These calculated values have been blurred a little, so none is exact.

Density functional theory with approximate hybrid DFT (HSE06) puts the segregation energy from bulk GaN for Cd in place of Ga or In at the interface of In0.25Ga0.75N on GaN(0001) (2.85×10¹⁴ per cm²) (remark: a nearly equal site gives another shift) at -0.17 eV.
Entry for the Ge/Si(110) heterojunction with Be on an interfacial Ge or Si site (1.59×10¹⁴ per cm²): approximate hybrid DFT (HSE06) E_seg (from bulk Si) = about -1.3 eV.
The segregation energy from bulk GaAs for N_As or N_P at the In0.5Ga0.5P/GaAs(001) interface (1.56×10¹⁴ per cm²), according to approximate DFT (r2SCAN), is -0.21 eV.
The approximate hybrid DFT (HSE06) data give the segregation energy from bulk In0.5Ga0.5As for the In0.5Al0.5As/In0.5Ga0.5As(001) heterojunction with an interfacial F interstitial (1.44×10¹⁴ per cm²) as -0.71 eV.
For the Ge/Si(110) heterojunction with Cl incorporated interstitially at the interface (0.8×10¹⁴ per cm²) (remark: another sort of site lies lower), approximate DFT (r2SCAN) gives the E_seg (from bulk Ge) as about 0.07 eV.
We consider Al_Ga or Al_In at the In0.25Ga0.75N/GaN(0001) interface (2.85×10¹⁴ per cm²), for which the approximate DFT (r2SCAN) segregation energy from bulk In0.25Ga0.75N is about 0.0 eV.
When As substituting for Ge or Si at the Si/Si0.75Ge0.25(001) interface (1.66×10¹⁴ per cm²) (remark: the alloy is an ordered stand-in) is treated with approximate hybrid DFT (HSE06), the segregation energy from bulk Si0.75Ge0.25 is 0.05 eV.
Property: segregation energy from bulk In0.25Ga0.75As; system: Sb in place of As at the interface of In0.25Ga0.75As on GaAs(001) (1.56×10¹⁴ per cm²); approximate hybrid DFT (HSE06) value: about -0.05 eV.
Approximate hybrid DFT (HSE06) | Al in place of Ge or Si at the interface of Si0.5Ge0.5 on Ge(001) (1.55×10¹⁴ per cm²) (remark: the alloy is an ordered stand-in) | segregation energy from bulk Si0.5Ge0.5 | about -0.2 eV
